Machine-learning estimates, not calculations

According to ML-estimated r2SCAN, migration of interstitial Ta in ZrO2 (space group P42/nmc) (tetragonal, charge +5) has a kinetic barrier to long-range diffusion of 2.6 eV.
According to ML-r2SCAN, vacancy-mediated H_C (V_C partner) in the -1 charge state in C (diamond-cubic) has a migration barrier of 4.07 eV.
According to surrogate r2SCAN, Ni_i, q = +1 in bulk 2H-WSe2 has a hopping barrier for long-range diffusion of 0.92 eV.
According to ML-estimated r2SCAN, vacancy-assisted Re on C sites (with V_C) in TiC (rock-salt) has a long-range migration barrier of 4.52 eV.
According to ML-predicted r2SCAN, the Re interstitial with charge +3 in Y3Al5O12 (garnet) has a kinetic barrier to long-range diffusion of 1.5 eV.
According to ML-r2SCAN, vacancy-assisted Ta on Ge sites (with V_Ge) with charge -2 in germanium has a migration barrier of 1.34 eV.
At the estimated r2SCAN level, diffusing Zr interstitials [+4] in YOF (space group R-3m) (rhombohedral) shows a long-range migration barrier of 2.43 eV.
At the estimated r2SCAN level, migration of interstitial copper in La2O3 (space group P-3m1) (hexagonal, charge 0) shows a kinetic barrier to long-range diffusion of 0.52 eV.
At the surrogate r2SCAN level, Mn_Ga + V_Ga complex with charge -2 in Ga2O3 (β-phase) shows a migration barrier of 2.24 eV.
At the surrogate r2SCAN level, Hf(i)(+2) in bixbyite Y2O3 shows a migration barrier of 2.12 eV.
At the surrogate r2SCAN level, the -2 state of S in interstitial configuration in SiC (space group P63mc) (4H) shows an energy barrier for diffusion (excluding formation) of 1.57 eV.
According to surrogate r2SCAN, Cu_C–V_C pair in TaC (rock-salt) has a migration barrier of 4.05 eV.
According to estimated r2SCAN, substitutional Ag on the Al sublattice diffusing with a Al vacancy with charge -5 in wurtzite AlN has a migration barrier of 2.31 eV.
According to ML-estimated r2SCAN, the B interstitial with charge -1 in GeO2 (space group P42/mnm) (rutile) has a rate-limiting migration barrier of 1.54 eV.
At the ML-r2SCAN level, Br_O + V_O complex carrying total charge +3 in HfSiO4 (space group I41/amd) (zircon-type) shows a migration enthalpy of 2.89 eV.
At the ML-r2SCAN level, migration of interstitial nitrogen in ZnTe (space group F-43m) (zinc-blende, charge +1) shows a kinetic barrier to long-range diffusion of 0.81 eV.
According to ML-estimated r2SCAN, interstitial N with charge +1 in BeO (space group P63mc) (wurtzite) has a migration barrier of 2.06 eV.
According to estimated r2SCAN, Se migration by the interstitial mechanism in CdTe (space group F-43m) (zinc-blende, charge 0) has a migration enthalpy of 0.59 eV.
According to ML-estimated r2SCAN, the interstitial Sn atom in the +2 charge state in In2O3 (bixbyite) has a migration barrier of 1.42 eV.
At the ML-estimated HSE06 level, Be_i in charge state +2 in cuprite Cu2O shows a diffusion barrier of 0.61 eV.
At the ML-estimated r2SCAN level, W migration by the interstitial mechanism in Si (space group Fd-3m) (diamond-cubic, charge -1) shows a diffusion barrier of 1.51 eV.
At the ML-estimated r2SCAN level, Cr interstitial in charge state 0 in GaAs (space group F-43m) (zinc-blende) shows an energy barrier for diffusion (excluding formation) of 0.6 eV.
At the ML-predicted r2SCAN level, mobile interstitial S [-2] in LiTaO3 (rhombohedral) shows a migration barrier of 1.25 eV.
According to surrogate r2SCAN, mobile interstitial Zr in charge state 0 in GaP (zinc-blende) has a hopping barrier for long-range diffusion of 1.68 eV.
According to surrogate r2SCAN, N_int [+1] in α-Al2O3 has a long-range migration barrier of 2.58 eV.
At the ML-predicted r2SCAN level, Hf_Ga–V_Ga pair, q = +1 in GaSb (zinc-blende) shows a hopping barrier for long-range diffusion of 2.01 eV.
According to estimated r2SCAN, N_O + V_O complex [-1] in HfO2 (monoclinic) has a migration energy of 3.01 eV.
At the surrogate r2SCAN level, interstitial Sb, q = -1 in CaF2 (fluorite-type) shows a hopping barrier for long-range diffusion of 0.79 eV.
At the ML-predicted r2SCAN level, vacancy-assisted Ga on N sites (with V_N) in WC-type TaN shows a migration barrier of 4.97 eV.
At the surrogate r2SCAN level, the Na_Si-V_Si pair in NiSi2 (space group Fm-3m) (fluorite-type) shows a kinetic barrier to long-range diffusion of 2.03 eV.
According to ML-estimated r2SCAN, Re migration by the vacancy mechanism in CoSi2 (space group Fm-3m) (fluorite-type, on Si's site, paired with a vacancy of Si) has a migration barrier of 2.32 eV.
According to estimated r2SCAN, the interstitial Mo atom carrying total charge 0 in BAs (zinc-blende) has a migration barrier of 2.68 eV.